{"compound": "MoHf4N4", "space_group": "I4/m", "method": "ML-r2SCAN meta-GGA", "largest principal plasma frequency [eV]": 4.00}
{"compound": "MgZn2Fe2Co5CuGe3", "space_group": "Cmm2", "method": "ML-r2SCAN meta-GGA", "largest principal plasma frequency [eV]": 4.05}
{"compound": "SrW5Hf6", "space_group": "Immm", "method": "ML-r2SCAN meta-GGA", "largest principal plasma frequency [eV]": 4.25}
{"compound": "Hf5BeB2Te2", "space_group": "Pmm2", "method": "ML-r2SCAN meta-GGA", "largest principal plasma frequency [eV]": 4.07}
{"compound": "Ti2WP6", "space_group": "C222", "method": "ML-r2SCAN meta-GGA", "largest principal plasma frequency [eV]": 3.04}
{"compound": "Y2PtAgSc4", "space_group": "Amm2", "method": "ML-r2SCAN meta-GGA", "largest principal plasma frequency [eV]": 2.54}
{"compound": "CaY2O", "space_group": "R-3m", "method": "ML-r2SCAN meta-GGA", "largest principal plasma frequency [eV]": 2.24}
{"compound": "V3GeO2", "space_group": "P63/mmc", "method": "ML-r2SCAN meta-GGA", "largest principal plasma frequency [eV]": 2.83}